Estimated by a model fitted to DFT

monoclinic HfO2, one W atom in place of a host Hf atom and a single Hf interstitial on neighbouring sites by estimated HSE06 (remark: shallow levels aren't counted) → transition level above valence band (+6/+5) 1.81 eV
4H-SiC, O_C-Zr_Si pair by ML-predicted HSE06 (remark: shallow levels aren't counted) → +2/+1 thermodynamic level below the CBM 1.49 eV
wurtzite AlN, nearest-neighbor pair of Mn in place of one Al atom and a Cl_N substitution by ML-predicted HSE06 → E_B (neutral) 3.99 eV
α-Al2O3, Fe on the Al site paired with a Al vacancy in charge state +2 by estimated r2SCAN → diffusion barrier 2.92 eV